Neural-network predictions for materials that may not exist (not first-principles results).

Q: What does ML-HSE06 give for Sr17Hf2Ge6P20 in Pca2_1?
A: The predicted energy band gap is 1.07 eV.

Q: What does ML-HSE06 give for Rb2HfAs2S6 in P-3?
A: The predicted energy band gap is 2.65 eV.

Task: estimate the ML-HSE06 result for CdZn23Ga24O24N24 in Cm.
Answer: predicted energy band gap 2.16 eV

Task: estimate the ML-HSE06 result for Sr8Ag32AuF39 in P4.
Answer: predicted energy band gap 0.22 eV

Task: estimate the ML-HSE06 result for Rh2RuO3(O2) in Pnnm.
Answer: predicted energy band gap 1.00 eV

Task: estimate the ML model of an optimally tuned hybrid with spin-orbit coupling result for Li3PbBi3BeCl16 in P-4.
Answer: predicted energy band gap 4.67 eV

Q: What does ML-HSE06 give for ordered CsBr0.25Cl0.75 in Pm-3m?
A: The predicted energy band gap is 5.93 eV.

Q: What does ML-HSE06+D3 give for Na3Ti2AgO6 in P-3m1?
A: The predicted energy band gap is 3.39 eV.

Task: estimate the ML-HSE06 result for K4Mg3In6PoSe13 in P21.
Answer: predicted energy band gap 2.15 eV

Q: What does ML-GW (G0W0 from r2SCAN) give for Sb2(SeO4)(TeO3)2 in C2/c?
A: The predicted energy band gap is 5.02 eV.

Task: estimate the ML-DD-RSH-CAM with spin-orbit coupling result for SrSc2Zr4S12 in P-31m.
Answer: predicted energy band gap 2.67 eV

Task: estimate the ML-HSE06 result for La4Te6O23F in Pc.
Answer: predicted energy band gap 1.57 eV

Task: estimate the ML-HSE06 result for CaMgNbO4F in C2/c.
Answer: predicted energy band gap 6.17 eV

Q: What does ML-HSE06 give for Ta4NbRuS12 in R3m?
A: The predicted energy band gap is 0.00 eV.

Task: estimate the ML-HSE06 result for TlV2PS10 in P-1.
Answer: predicted energy band gap 2.15 eV

Q: What does ML-evGW0 give for SnSe in Pnma?
A: The predicted energy band gap is 1.22 eV.